Machine-learning estimates, not calculations

Crystal  Symmetry  System  Functional  Result
quartz (SiO2)  P3221  first-neighbour pair formed by Br at a site normally held by O and a single Ag atom replacing Si  ML-estimated HSE06  fixed-charge binding energy for Ag_Si(-3) + Br_O(+1) → Ag_Si–Br_O(-2) 3.85 eV
C (carbon)  Fd-3m  N at a substitutional site complexed with the vanadium interstitial  ML-DFT-HSE06  pair binding energy (EF = Ev + Eg/2, energy cost of separating the pair) 2.26 eV
ceria (CeO2)  Fm-3m  complex of N occupying one O site and the N_O substitutional defect at nearest-neighbour separation  ML-estimated HSE06  binding energy, neutral complex from neutral partners 0.94 eV
2H-AlN  -  nearest-neighbor pair of titanium at an aluminum site and substitutional rhenium on the aluminum sublattice  ML-HSE06  binding energy (positive if they attract) (Re_Al(-1) + Ti_Al(-1) → Re_Al–Ti_Al(-2)) 0.31 eV
wurtzite GaN  -  S on N's site next to a vacancy of N  ML-HSE06  energy gain upon S_N(+1) + v_N(-1) → S_N–v_N(0) 1.03 eV
zinc-blende GaAs  -  B at a site normally held by Ga paired with one C atom in place of a host Ga atom at nearest-neighbour distance  estimated HSE06  energy lowering upon pairing, B_Ga(0) + C_Ga(0) → B_Ga–C_Ga(0) 0 eV
HfSiO4  I41/amd  complex of C replacing a Hf atom and a H interstitial  ML-HSE06  binding energy (positive if they attract) (C_Hf(0) + H_i(-1) → C_Hf–H_i(-1)) 3.58 eV
diamond cubic Si  -  C on Si's site next to K on Si's site  estimated HSE06  energy lowering upon pairing, C_Si(0) + K_Si(-1) → C_Si–K_Si(-1) 1.54 eV
crystalline InGaZnO4, with Ga and Zn ordered in rows  -  Li occupying one Zn site next to substitutional Ti on the Zn site  ML-HSE06  binding energy, neutral complex from neutral partners 3.26 eV
β-Si3N4  P63/m  Fe on Si's site next to P on Si's site  estimated HSE06  neutral complex dissociation energy 4.41 eV
m-ZrO2  -  complex of Sc in place of one Zr atom and a Ni atom at an interstitial site  surrogate HSE06  binding energy evaluated at the conduction band's bottom 0.05 eV
litharge-type SnO  -  beryllium atom occupying a tin site next to substitutional scandium on the tin sublattice  ML-HSE06  binding energy of the complex formed via Be_Sn(0) + Sc_Sn(-1) → Be_Sn–Sc_Sn(-1) 0.31 eV
rutile SnO2  P42/mnm  complex of a vacancy on the O sublattice and a single Zr atom replacing Sn at nearest-neighbour separation  ML-HSE06  binding energy when E_F lies at mid-gap 0.11 eV
bulk 2H-WSe2  -  interstitial Na beside Si substituting for Se  ML-estimated HSE06  binding energy (positive if they attract) (Si_Se(-2) + Na_i(+1) → Si_Se–Na_i(-1)) 0.98 eV
diamond-cubic Ge  -  complex of gallium replacing a germanium atom and a tellurium atom occupying a germanium site  surrogate HSE06  binding energy (positive if they attract) (Fermi level at the valence band's top) 0.83 eV
4H-SiC  -  Ga on Si's site next to interstitial Co  ML-HSE06  binding energy for all-neutral constituents 3.05 eV